Estimates, from a fitted model

Table. ML-estimated bandgap [electron volts].
Hg2 Li2 O5 Pb1 is 2.23
Lu2HfS5 is 1.51
Cl1 Na1 O4 S1 Sn1 is 3.99
CuInTe1.8S0.2 is 0.93
Na3GaAs2 (P21/c) is 1.11
Ga0.01Cd0.99P0.01Te0.99 is 1.47
In5 Pd1 Te8 is 0.76
Zn0.86Mn0.14Ga2Se4 is 2.41